# Predictions of a model fitted to DFT for real and hypothetical materials (not calculations)

* In15Mg12.9B9.6Sn4.2O58.2 glass: ML-DFT (r2SCAN) (remark: a learned potential made the glass) static dielectric constant ε0 12
* Fm-3m Ir2P(111)/Pnma LaYO3(001) interface, lattice match 2: ML-r2SCAN+rVV10 (remark: this method failed a lab check) work of separation per unit area 1.7 J/m2
* BeBO3 (R-3, no. 148): ML-r2SCAN+U effective mass (holes) 4 m₀
* Ti4NbReBN4 (P4/mmm): ML-DFT (r2SCAN) plasma energy ħω_p (r2SCAN) 5.3 eV
* MgSr5Se6(131) (C2/m, no. 12), from the bulk band edges: ML-r2SCAN+rVV10 VBM depth below vacuum 4.7 eV
* ScCaLi (C2/m, no. 12): ML-DFT (r2SCAN) shear modulus 12 GPa
* ScNi2Ga on CdS(000-1): ML-r2SCAN with HSE06 band edges (remark: this method failed a lab check) Schottky barrier Φn 0.1 eV
* I4/mmm In(110)/I4/mmm K2MgH4(001) interface: ML-r2SCAN+rVV10 (remark: this method failed a lab check) work of separation per unit area 0.4 J/m2
* HgMg2Se3 (Cc, no. 9), Zn substituting for Hg (Zn_{Hg}): an ML model of the study of a defect (r2SCAN, against HSE06's band edges) (remark: further charges may be stable) ΔHf of the defect at EF = E_VBM + Eg/2 in its most favorable growth limit 0.0 eV
* SnIn2AuBa (I4mm, no. 107): ML-DFT (r2SCAN) shear modulus 24 GPa
* In7Ge3 (C2/m, no. 12), In_Ge + Ge_In antisite pair, charge: 0: ML-DFT (r2SCAN) antisite pair formation energy (nearby sites) 0.0 eV
* amorphous Al59As36La5 oxide: an ML model of a learned potential dens. 3.5 g/cc
* P4_2/mmc PtS(112)/Fd-3m Si(100) stack: ML-r2SCAN+rVV10 with HSE06 band edges valence-band offset (PtS minus Si) -0.3 eV
* ZnCa2P2(10-11) (P6_3/mmc, no. 194): ML-DFT (r2SCAN) specific surface energy 0.9 J/m2
* MnLiTe2 (Pbcn, no. 60): ML-DFT (PBEsol) shear modulus 18 GPa
* amorphous Ni56Si44 oxynitride with 20% N: ML-DFT (r2SCAN) (remark: a learned potential made the glass) formation energy -2.1 eV/atom
* AuMg electrode on a-Al2O3: ML-DFT (r2SCAN) (remark: a learned potential made the glass) unrelaxed work of adhesion 1.6 J/m2
* K2LaTa5O15 (P4/mbm), (211) surface: ML-DFT (r2SCAN) VBM depth below vacuum 6.2 eV
* Ru6Ta3PoO24 (P-1, no. 2): ML-DFT (r2SCAN) enthalpy of formation -1.7 eV/atom
* AgPd2Rh4 (Cm, no. 8): ML-DFT (PBEsol) enthalpy of formation 0.1 eV/atom
* InMg2NaTe4 (I-42m, no. 121): ML-DFT (r2SCAN) enthalpy of formation -0.9 eV/atom
* PdFe7N2 (P4/mmm, no. 123), neutral N vacancy (V_{N}), nitrogen-rich environment: ML-DFT (r2SCAN) energy of formation 0.8 eV
* Sc4Y2Te9 (P-1, no. 2): ML-r2SCAN+rVV10 bulk modulus B0 39 GPa
* HgxCd1−xSe (x = 0.6875)–ZnSe1−xTex (x = 0.5) heterointerface grown on Hg0.625Zn0.375Te(001): ML-HSE06 with spin–orbit coupling (remark: this method failed a lab check) conduction-band offset (ZnSe0.5Te0.5 minus Hg0.6875Cd0.3125Se) 1.4 eV